Estimates from a network trained on simulations for materials that may not exist (not first-principles results).

Calculations on amorphous iron-boron-phosphorus (91 at.% Fe, 5 at.% B and 4 at.% P) with ML-DFT-r2SCAN (remark: a learned potential made the glass) yield a mass density of 7.5 g/cc.
With ML-r2SCAN+rVV10, we obtain for amorphous Si7S75Se18 (remark: a learned potential made the glass) a mass density of 2.4 g/cc.
With ML-r2SCAN+rVV10, we obtain for amorphous Ta60Pb23Bi17 oxide (remark: a learned potential made the glass) a mass density of 8.1 g/cc.
With ML-r2SCAN+rVV10, we obtain for amorphous Sn₁₀.₉In₉.₁Al₈.₇Ge₇.₆O₆₃.₇ (remark: a learned potential made the glass) a mass density of 5.6 g/cc.